Estimated by a model fitted to DFT

Within estimated HSE06, the 1NN complex of Zn occupying one W site with a single Ni interstitial in bulk 2H-WSe2 is found to have an equilibrium binding energy at the valence band's top of 0.67 eV.
Within ML-predicted HSE06, Cu on Ga's site next to Si on Ga's site in β-Ga2O3 [C2/m] is found to have a binding energy for E_F pinned at mid-gap of 0.61 eV.
A complex of substitutional Ag on the C sublattice and a P atom occupying a Si site in 4H-SiC was studied in estimated HSE06, where its association energy for Ag_C(-2) + P_Si(+1) → Ag_C–P_Si(-1) equals 2.06 eV.
Mg at a site normally held by Zn directly beside the Y_Zn substitutional defect in InGaZnO4 [P2/m] (an ordered alloy) was studied in ML-predicted HSE06, where its binding energy for Mg_Zn(0) + Y_Zn(+1) → Mg_Zn–Y_Zn(+1) equals 0.05 eV.
Substitutional Ti on the Al site and Cu occupying one Al site on neighbouring sites in α-Al2O3 was studied in estimated HSE06, where its defect-pair binding energy for Cu_Al(-1) + Ti_Al(+1) → Cu_Al–Ti_Al(0) equals 0.78 eV.
Within estimated DFT-HSE06, Ag on Si's site next to interstitial vanadium (V, which isn't a vacancy) in diamond cubic Si [Fd-3m] is found to have a binding energy (positive if they attract) (Ag_Si(-1) + vanadium_i(+1) → Ag_Si–vanadium_i(0)) of 1.85 eV.
The first-neighbour pair formed by Cr at an interstitial site and a single Nb atom replacing Zr in monoclinic ZrO2 was studied in ML-predicted HSE06, where its energy gain upon Nb_Zr(+1) + Cr_i(+3) → Nb_Zr–Cr_i(+4) equals -0.41 eV.
Within ML-HSE06, a nearest-neighbor pair of a H_i interstitial and a C_Zr substitution in HfZrO4 [Pc] (an ordered alloy) is found to have a binding energy for C_Zr(0) + H_i(-1) → C_Zr–H_i(-1) of 2.42 eV.
Within ML-HSE06, the Au_C-Si_C pair in C [Fd-3m] is found to have a fixed-charge binding energy for Au_C(+1) + Si_C(0) → Au_C–Si_C(+1) of 1.3 eV.
One Hf atom in place of a host Al atom and P on the N sublattice on neighbouring sites in wurtzite AlN was studied in ML-estimated HSE06, where its neutral-state association energy equals 0.3 eV.
Substitutional Be on the In site directly beside a single B atom replacing In in cubic InP [F-43m] was studied in ML-estimated HSE06, where its binding energy in the neutral charge state equals -0.16 eV.
La on Ga's site next to Sn on Ga's site in wurtzite GaN was studied in ML-HSE06, where its binding energy (positive if they attract) (La_Ga(0) + Sn_Ga(+1) → La_Ga–Sn_Ga(+1)) equals 0 eV.